Learned estimates of DFT results for possibly hypothetical materials (not simulated directly):

Crystal & Space group & Theory & Bulk modulus [GPa] \\
\hline
monoclinic LiNbO$_3$ (LN) & C2/m, #12 & ML-DFT (r2SCAN) & 74 \\
monoclinic C$_8$H$_8$S$_4$ & P2$_1$/c, #14 & ML-r²SCAN+rVV10 & 12 \\
hexagonal ErU$_7$Fe$_{12}$Bi$_4$ & P-6m2, #187 & ML-DFT (r2SCAN) & 86 \\
monoclinic NaYGeTeS$_4$ & C2/m, #12 & ML-DFT (r2SCAN) & 27 \\
CdInPS4 & P21/c & ML-DFT (r2SCAN) & 20 \\
LaYMgO4 & P-1 & ML-DFT (r2SCAN) & 119 \\
In4Ga4Sn6Pt & Pm & ML-DFT (r2SCAN) & 54 \\
monoclinic P$_8$O$_{17}$ & P2$_1$/m, #11 & ML-r²SCAN+D4 & 36 \\
hexagonal Mg(BF$_4$)$_3$ & P6$_3$/m, #176 & ML-r²SCAN+rVV10 & 25 \\
orthorhombic Rb$_2$SeO$_4$ (rubidium selenate) & Pnma, #62 & ML-DFT (r2SCAN) & 28 \\
Sc3Ru6Al5 & Immm & ML-DFT (r2SCAN) & 159 \\
monoclinic Dy$_4$V$_5$Co$_{15}$Sb$_8$ & Cm, #8 & ML-DFT (r2SCAN) & 140 \\
trigonal CsBi$_3$Ge$_2$As$_6$O$_{24}$ & P-3, #147 & ML-DFT (r2SCAN) & 73 \\
tetragonal Na$_4$Li$_3$Se & P4/nmm, #129 & ML-r²SCAN+D4 & 11 \\
hexagonal Ba$_3$Sr$_9$Bi$_4$Rh$_2$ & P-62m, #189 & ML-r²SCAN+rVV10 & 29 \\
orthorhombic Na$_2$Ge$_2$Te$_5$ & Pmm2, #25 & ML-r²SCAN+D4 & 19 \\